Surrogate-model predictions for known or invented materials.

We ran ML-r2SCAN with HSE06's shift on amorphous Ge7Si5Se32Sb56 (remark: a learned potential made the glass; this method failed a lab check) and found that its predicted Tauc band gap is 0.49 eV.
When the (31-2) monoclinic Li2CoCrS4 surface in C2/m, #12 (from the bulk band edges) is calculated with ML-r2SCAN+rVV10, the ionisation energy is 5.31 eV.
We ran ML-r2SCAN+rVV10 on the (Be_Si + Si_Be) defect complex in monoclinic K2BeSiS4 in C2/c, #15 (charge: 0) and found that its energy required to interchange two atoms on nearby lattice sites is 1.48 eV.
We ran ML-r2SCAN+rVV10 on amorphous Hf62Ta33Nb5 oxide (remark: a learned potential made the glass) and found that its formation energy per atom is -3.45 eV atom⁻¹.
We ran ML-DFT (r2SCAN) on LaNiAsH in P4/nmm and found that its shear modulus is 48.1 GPa.
When Ge39Si14Te15Se32 glass (at.%) is calculated with ML-r2SCAN+D3 (remark: a learned potential made the glass), the formation energy per atom is -0.06 eV atom⁻¹.
When the (011) surface of MgMn3TiO8 in P21 (from the bulk band edges) is calculated with ML-hybrid DFT (HSE06), the ionisation energy is 6.80 eV.
When Zr52Ni23Ir10B15 glass (at.%) is calculated with ML-DFT (r2SCAN) (remark: a learned potential made the glass), the formation energy per atom is -0.40 eV atom⁻¹.